P6_3/mmc WS2(0001)/P6_3/mmc InSe(0001) junction by ML-r2SCAN+rVV10 with HSE06 band edges → valence band lineup (WS2 measured from InSe) 0.23 eV
F-43m AlP(100)/Cmc2_1 Bi2GeO5(110) junction, fit 3 by ML-r2SCAN+rVV10 with HSE06 band edges → valence band lineup (AlP measured from Bi2GeO5) 1.94 eV
P4/nmm SnO(001)/C2/m Sc2Si2O7(110) junction by ML-r2SCAN+rVV10 with HSE06 band edges → valence band lineup (SnO measured from Sc2Si2O7) 3.94 eV
F-43m GaP(110)/Fm-3m CaSe(100) junction, fit 2 by ML-r2SCAN+rVV10 with HSE06 band edges → valence band lineup (GaP measured from CaSe) 0.21 eV
Fm-3m NaBr(100)/Fd-3m ZnCr2O4(100) junction by ML-r2SCAN+rVV10 with HSE06 band edges → valence band lineup (NaBr measured from ZnCr2O4) -0.49 eV
Cmm2 V2MoO8(010)/Pnma MgB4(100) junction by ML-r2SCAN+rVV10 with HSE06 band edges → valence band lineup (V2MoO8 measured from MgB4) -2.57 eV
F-43m SiC(110)/Fd-3m Ge(110) junction, fit 2 by ML-r2SCAN+rVV10 with HSE06 band edges → valence band lineup (SiC measured from Ge) -1.72 eV
Fm-3m Rb2PbCl6(110)/P6_3/mmc WS2(0001) junction, fit 2 by ML-r2SCAN+rVV10 with HSE06 band edges → valence band lineup (Rb2PbCl6 measured from WS2) -2.30 eV
R-3m MgCN2(01-12)/P-3m1 HfS2(0001) junction by ML-r2SCAN+rVV10 with HSE06 band edges → valence band lineup (MgCN2 measured from HfS2) 0.73 eV
Fm-3m Rb2TeCl6(110)/Fd-3m Si(100) junction, fit 4 by ML-r2SCAN+rVV10 with HSE06 band edges → valence band lineup (Rb2TeCl6 measured from Si) -1.66 eV
Fm-3m CaTe(100)/P4mm BaTiO3(110) junction, fit 2 by ML-r2SCAN+rVV10 with HSE06 band edges → valence band lineup (CaTe measured from BaTiO3) 2.90 eV
R-3m Tl2O(0001)/R-3m RbLaSe2(0001) junction by ML-r2SCAN+rVV10 with HSE06 band edges → valence band lineup (Tl2O measured from RbLaSe2) -1.02 eV